formula	space group	system	functional	result
ZrMoN(001)	P4/nmm, tetragonal	-	an ML model of the study of adsorption in HSE06 (starting from r2SCAN's structures)	ΔE<sub>ads</sub>(CO) at the HSE06 level -0.6 eV
W<sub>15</sub>S<sub>19</sub>(10-10)	P6<sub>3</sub>/m, hexagonal	-	ML-RPBE	RPBE-calculated nitrogen adsorption energy ΔE_N* 0.4 eV
SIrIn	Fm-3m	(111) surface	an ML model of the study of adsorption in HSE06 (starting from r2SCAN+rVV10's structures)	ΔE<sub>ads</sub>(CO) at the HSE06 level -1.9 eV
Sc<sub>2</sub>NP(10-11)	P6<sub>3</sub>/mmc, hexagonal	-	ML-r2SCAN	E<sub>ad</sub> of Cl using r²SCAN -2.5 eV
Ti<sub>9</sub>Se<sub>2</sub>(010)	Pbam, orthorhombic	-	ML-RPBE	RPBE-calculated carbon adsorption energy ΔE_C* 0.9 eV
In<sub>2</sub>TiO<sub>5</sub>(011)	Cmcm, orthorhombic	-	an ML model of the study of adsorption in HSE06+D4 (starting from r2SCAN's structures)	HSE06-D4 E<sub>ad</sub> of H -0.2 eV
Nb3Ge	I-4	(110) surface	ML-RPBE	CO adsorption energy (RPBE) -2.0 eV
Mo<sub>2</sub>CoB<sub>2</sub>(112)	Immm, orthorhombic	-	ML-RPBE	CO adsorption energy (RPBE) -1.7 eV
V<sub>2</sub>Mn<sub>3</sub>O<sub>8</sub>(100)	C2/m, monoclinic	-	an ML model of the study of adsorption in HSE06+D4 (starting from r2SCAN's structures)	HSE06-D4 E<sub>ad</sub> of S 0.3 eV
InAl	R-3m	(0001) surface	ML-RPBE	RPBE-calculated hydrogen adsorption energy ΔE_H* 0.6 eV
Ga<sub>12</sub>SnGe<sub>2</sub>O<sub>24</sub>(0001)	R32, rhombohedral	-	ML-RPBE	RPBE-calculated oxygen adsorption energy ΔE_O* 3.2 eV
Sr3Mg3Ga2Ge6Sb	Im-3m	(110) surface	an ML model of the study of adsorption in HSE06 (starting from r2SCAN's structures)	ΔE<sub>ads</sub>(CO) at the HSE06 level -0.6 eV
Hf<sub>6</sub>N<sub>5</sub>(010)	C2/m, monoclinic	-	an ML model of the study of adsorption in HSE06 (starting from r2SCAN's structures)	E<sub>ads</sub>(N) from HSE06 -3.2 eV
Mg<sub>2</sub>CdO<sub>3</sub>(10-12)	P-3m1, trigonal	-	an ML model of the study of adsorption in HSE06+D4 (starting from r2SCAN's structures)	ΔE<sub>ads</sub>(OH) at the HSE06-D4 level 1.9 eV
Al3P4	P-43m	(210) surface	an ML model of the study of adsorption in HSE06+D4 (starting from r2SCAN's structures)	ΔE<sub>ads</sub>(CO) at the HSE06-D4 level -0.9 eV
Hg<sub>8</sub>Cd<sub>3</sub>CrTe<sub>12</sub>(011)	P1, triclinic	-	ML-r2SCAN	E<sub>ad</sub> of H using r²SCAN 0.4 eV